Estimates, from a fitted model

Columns: ML-estimated work function Φ [electronvolts]; ML-estimated volume per atom [Å³ per atom]; ML-estimated formation enthalpy [eV per atom]
Pm-3m MgGe0.99Ta0.01O3 is 5.3, 9.42, -2.4
Mo5Si2 is 4.6, 14.51, -0.35
Ca2EuGa2 is 2.8, 29.7, -0.50
LaGa0.293B5.567 is 2.9, 10.58, -0.54
Cu3Se is 4.8, 15.11, -0.10
NaCu is 2.7, 21.1, 0.13
Rb4NdPb2Br5Cl6 is 4.4, 34.0, -1.8
Sn2GeTe4 is 4.9, 31.0, -0.23
K2RbMoF6 is 3.3, 18.11, -2.9
TbYPt3 is 3.7, 19.52, -1.1
Pmn21 Te2Se is 5.1, 30.5, -0.03
PPtF9 is 7.0, 13.24, -2.1
TlBi0.25Sb0.75Te2 is 4.8, 32.9, -0.23
La0.62Ca0.38B6 is 2.7, 9.98, -0.47
BiSeCl (bismuth selenochloride) is 5.2, 27.4, -0.67
S2N2O11 is 6.3, 13.43, -0.66
AgBi(SiNi3)2 is 4.5, 13.22, -0.27
La0.9Sr0.1B6 is 2.6, 10.32, -0.53
As2SnSe6 is 5.2, 26.3, -0.20
La0.53Sr0.47B6 is 2.6, 10.08, -0.47
FeAsSe3 is 5.1, 22.7, -0.27
MoP6O17 is 5.7, 13.25, -2.3
GaSbSe4 is 5.2, 28.0, -0.41
Ag1.9012K0.0588S is 5.0, 19.76, -0.15